# A fitted model's guesses

Ba2PbO4(001) deposited on MgB7(011) / ML-r²SCAN+rVV10 with HSE06 band edges / VBM of Ba2PbO4 relative to MgB7: -1.76 eV
CaCN2(11-20) deposited on SrBr2(001) / ML-r²SCAN+rVV10 with HSE06 band edges / VBM of CaCN2 relative to SrBr2: 1.15 eV
Bi4Ge3O12(100) deposited on trigonal GeO2(10-11) / ML-r²SCAN+rVV10 with HSE06 band edges / VBM of Bi4Ge3O12 relative to GeO2: 1.72 eV
BAs(110) deposited on AlN(10-10) / ML-r²SCAN+rVV10 with HSE06 band edges / VBM of BAs relative to AlN: 2.84 eV
R3m BaTiO3(11-20) on P-3m1 CaCd2P2(0001) / ML-r²SCAN+rVV10 with HSE06 band edges / VBM of BaTiO3 relative to CaCd2P2: -3.33 eV
P-62m SrAs(10-10) on P63mc PbI2(0001) [4H polytype] / ML-r²SCAN+rVV10 with HSE06 band edges / VBM of SrAs relative to PbI2: 2.10 eV
SnTe(110) deposited on Mg2Sn(110) / ML-r²SCAN+rVV10 with HSE06 band edges / VBM of SnTe relative to Mg2Sn: -0.16 eV
La2Zr2O7(110) deposited on Ba3As14(010) / ML-r²SCAN+rVV10 with HSE06 band edges / VBM of La2Zr2O7 relative to Ba3As14: -2.26 eV